Predictions of a model fitted to DFT for real and hypothetical materials

Formula & Symmetry & Method & n(0) \\
\hline
C16H14BrNO4 & P2_1 & ML-r2SCAN+rVV10 shifted to the HSE06 gap & 1.8 \\
RuNiNaCl6 & C2 & ML-r2SCAN+U shifted to the HSE06 gap & 2.0 \\
B12H18O2 & P-1 & ML-r2SCAN+rVV10 shifted to the HSE06 gap & 1.7 \\
Si10H8FeN14 & C2/c & ML-r2SCAN+rVV10 shifted to the HSE06 gap & 1.8 \\
KAuCl4O12 & C2 & ML-r2SCAN shifted to the HSE06 gap & 1.8 \\
Bi2B8O15 & P-1 & ML-r2SCAN shifted to the HSE06 gap & 1.7 \\
SrH2P2O7 & C2/c & ML-r2SCAN shifted to the HSE06 gap & 1.56 \\
ZnPSe & P2_1/c & ML-r2SCAN shifted to the HSE06 gap & 2.7 \\
RhGeTe & P2_1 & ML-r2SCAN shifted to the HSE06 gap & 4.7 \\
CsCaRhCl6 & P312 & ML-r2SCAN+rVV10 shifted to the HSE06 gap & 1.7 \\
AgCu3Cs2Cl9 & C2/m & ML-r2SCAN+rVV10 shifted to the HSE06 gap & 2.1 \\
MgH2Se2O8 & P2_1/c & ML-r2SCAN shifted to the HSE06 gap & 1.6 \\
K2EuMoO8P & Ibca & ML-r2SCAN shifted to the HSE06 gap & 1.7 \\
Ca2Fr3H7 & I4/mmm & ML-r2SCAN shifted to the HSE06 gap & 1.8 \\
NaCaGaF6 & P-31c & ML-r2SCAN shifted to the HSE06 gap & 1.40 \\
Pb4GeS5 & I4 & ML-r2SCAN+rVV10 shifted to the HSE06 gap & 3.8 \\
Ba6Cu2H18Pt & P-6c2 & ML-r2SCAN shifted to the HSE06 gap & 2.1 \\
PuRb5O6 & C2/m & ML-r2SCAN shifted to the HSE06 gap & 1.9 \\
Fr2RbLuCl6 & Fm-3m & ML-r2SCAN+rVV10 shifted to the HSE06 gap & 1.7 \\
Lu2ScAlS6 & R3 & ML-r2SCAN shifted to the HSE06 gap & 2.5 \\
NbDySr2O6 & Fm-3m & ML-r2SCAN shifted to the HSE06 gap & 2.0 \\
SnAcNaO3 & C2/m & ML-r2SCAN shifted to the HSE06 gap & 2.1 \\
Ni3Mn4O8 & I4/mmm & ML-r2SCAN+U shifted to the HSE06 gap & 2.3 \\
CsTeNbO6 & P-1 & ML-r2SCAN shifted to the HSE06 gap+SOC & 1.9 \\
AgKSiF6 & P312 & ML-r2SCAN shifted to the HSE06 gap & 1.39 \\
RaNb2P2W3O20 & R-3c & ML-r2SCAN shifted to the HSE06 gap & 2.0 \\
Rb2NpPu2Se6 & C2/m & ML-r2SCAN+rVV10 shifted to the HSE06 gap & 2.4 \\
HgW(PO4)2 & C2/m & ML-r2SCAN shifted to the HSE06 gap & 1.9 \\
MnTa4O12 & C2 & ML-r2SCAN+U shifted to the HSE06 gap & 2.2 \\
BiAtBr2 & Amm2 & ML-r2SCAN+U+rVV10 shifted to the HSE06 gap & 2.5 \\
OsCs2Cl4F2 & C2/m & ML-r2SCAN+rVV10 shifted to the HSE06 gap & 1.8 \\
HgRuBr6 & C2/m & ML-r2SCAN+rVV10 shifted to the HSE06 gap & 2.5 \\